Estimates, from a fitted model

ML-estimated band gap [eV]
Fddd Rb2VAgO4, 2.89
R3c In3AsSe3, 1.29
Si3P3Rh, 1.68
GeN, 2.22
Cs2Ag0.99Tl0.01Br2I, 3.49
Sr1.9La0.1FeBiO6, 1.83
ZrHg3(TeF3)2, 3.02
AgTa3(SeO6)2, 3.65
NaLaGeS4, 3.28
FeGa2.2Al0.8, 0.32
Cs0.23Rb0.77SnI3, 1.54
Ge0.51TePb0.49, 0.49
Na2GeHgS4, 2.62
Na4.5Al0.5TeO6, 3.86
MgGeP2, 2.08
R-3 Ba2Bi0.94B0.06NbO6, 2.77
Sr2PbSi2O7, 4.48
Hg7.5As4I0.04Cl5.96, 1.78
Cs0.1Rb0.9NdS2, 3.63
Ba3Er2(PO4)4, 6.92
Sr5B3S9F, 3.37
Sn0.97Ga0.03PbS3, 1.07
KGeCl3, 3.91
Er0.95Dy0.05Ni0.96Sb, 0.18
Ba3GaTeS4Cl5, 2.73
R-3m NaIn0.97Fe0.03O2, 3.35
Sr0.04Pb0.96Se, 0.28
Cu4(ZrSe5)3, 0.99
Tm2CaSe4, 2.38
K3RbEr2S5, 3.14
Li0.79Ag0.21GaSe2, 2.53
F-43m Al0.77In0.23Sb0.07As0.93, 1.90